Crystal  Method  Remark  Electron barrier [eV]
Nb3Ge/Ge(111) interface  ML-r2SCAN with HSE06 band edges  this method failed a lab check  0.5
Sc2Pt/Si(111) interface, with Al segregated at the interface  ML-r2SCAN with HSE06 band edges  this method failed a lab check  0.3
RhGa/InAs(110) interface  ML-r2SCAN with HSE06 band edges  this method failed a lab check  -0.4
TiPt3/O-terminated diamond(100) interface  ML-r2SCAN with HSE06 band edges  this method failed a lab check  3.2